Surrogate-model predictions

At the ML-estimated r2SCAN+rVV10 level, BaPdS$_{2}$ (110) [Cmcm]/CdS (110) [F$\bar{4}$3m] shows a work of interfacial separation of 0.59 J/m².
At the ML-estimated r2SCAN+rVV10 level, Ir (111) [Fm$\bar{3}$m]/HgCdO$_{2}$ (11$\bar{1}$) [C2/m] (remark: this method failed a lab check: work of separation) shows a work of interfacial separation of 1.64 J/m².
According to ML-estimated r2SCAN+rVV10, CaAg (010) [Cmcm]/Pd$_{13}$Te$_{3}$ (111) [Fd$\bar{3}$m] has a work of interfacial separation of 2.95 J/m².
At the ML-estimated r2SCAN+rVV10 level, VIr$_{3}$ (100) [Pm$\bar{3}$m]/NbN (10$\bar{1}$2) [P$\bar{6}$m2] shows a work of interfacial separation of 5.05 J/m².
At the ML-estimated r2SCAN+rVV10 level, R-3m NaInS2(10-11) on I4/mmm Bi2O2Te(101) shows a work of interfacial separation of 0.64 J/m².
According to ML-estimated r2SCAN+rVV10, Ag (110) [Fm$\bar{3}$m]/Cr (110) [Im$\bar{3}$m] has a work of interfacial separation of 2.88 J/m².
At the ML-estimated r2SCAN+rVV10 level, P63/mmc NiSb(10-10) on P-3m1 Co2AlSi2(0001) shows a work of interfacial separation of 1.45 J/m².
At the ML-estimated r2SCAN+rVV10 level, the Ca (001)–Li$_{3}$PO$_{4}$ (110) interface (remark: this method failed a lab check: a work of adhesion's change between two substrates) shows a work of separation (WoS) of 0.66 J/m².
According to ML-estimated r2SCAN+rVV10, Co (111) [Fm$\bar{3}$m]/ZnTiO$_{3}$ (0001) [R$\bar{3}$] (remark: this method failed a lab check: work of separation) has a work of interfacial separation of 1.04 J/m².
According to ML-estimated r2SCAN+rVV10, Al (111) [Fm$\bar{3}$m]/Si$_{3}$N$_{4}$ (10$\bar{1}$0) [P6$_{3}$/m] (remark: this method failed a lab check: work of separation) has a work of interfacial separation of 2.25 J/m².
At the ML-estimated r2SCAN+rVV10 level, Rh (111) [Fm$\bar{3}$m]/Zn$_{2}$PN$_{3}$ (100) [Cmc2$_{1}$] (remark: this method failed a lab check: work of separation) shows a work of interfacial separation of 2 J/m².
At the ML-estimated r2SCAN+rVV10 level, Co (0001) [P6$_{3}$/mmc]/Nb$_{2}$B$_{3}$ (111) [Cmcm] shows a work of interfacial separation of 3.88 J/m².
At the ML-estimated r2SCAN+rVV10 level, K$_{3}$As (0001) [P6$_{3}$/mmc]/MgBr$_{2}$ (0001) [P$\bar{3}$m1] shows a work of interfacial separation of 0.21 J/m².
According to ML-estimated r2SCAN+rVV10, GeSe (001) [Pnma]/GdGaO$_{3}$ (001) [Pnma] has a work of interfacial separation of 0.62 J/m².
According to ML-estimated r2SCAN+rVV10, ZrS (001) [P4/nmm]/Sr$_{2}$SnS$_{4}$ (100) [Ama2] (remark: this method failed a lab check: work of separation) has a work of interfacial separation of 0.42 J/m².
According to ML-estimated r2SCAN+rVV10, Ti$_{5}$Se$_{4}$ (100) [I4/m]/NiS (11$\bar{2}$0) [R3m] has a work of interfacial separation of 1.52 J/m².
According to ML-estimated r2SCAN+rVV10, Fe (110) [Im$\bar{3}$m]/BaNiF$_{6}$ (11$\bar{2}$0) [R$\bar{3}$m] (remark: this method failed a lab check: work of separation) has a work of interfacial separation of 2.37 J/m².
At the ML-estimated r2SCAN+rVV10 level, P-3m1 Co2AlSi2(0001) on Fm-3m YSe(100) shows a work of interfacial separation of 2.13 J/m².
At the ML-estimated r2SCAN+rVV10 level, Fm-3m Co(111) on Pm-3n Nb3Sn(111) shows a work of interfacial separation of 3.65 J/m².
At the ML-estimated r2SCAN+rVV10 level, Pm-3m YZn(110) on Ama2 Sr2SnS4(010) (remark: this method failed a lab check: work of separation) shows a work of interfacial separation of 1.08 J/m².
According to ML-estimated r2SCAN+rVV10, La$_{2}$BiO$_{2}$ (103) [I4/mmm]/SrAs (10$\bar{1}$0) [P$\bar{6}$2m] (remark: this method failed a lab check: work of separation) has a work of interfacial separation of 1.03 J/m².
At the ML-estimated r2SCAN+rVV10 level, Li (100) [Im$\bar{3}$m]/SrPd$_{5}$ (11$\bar{2}$1) [P6/mmm] shows a work of interfacial separation of 2.39 J/m².
At the ML-estimated r2SCAN+rVV10 level, Al (110) [Fm$\bar{3}$m]/YCu$_{5}$ (10$\bar{1}$0) [P6/mmm] shows a work of interfacial separation of 2.54 J/m².
At the ML-estimated r2SCAN+rVV10 level, Li (100) [Im$\bar{3}$m]/Sr$_{3}$GeO (010) [Pnma] (remark: this method failed a lab check: work of separation) shows a work of interfacial separation of 1.03 J/m².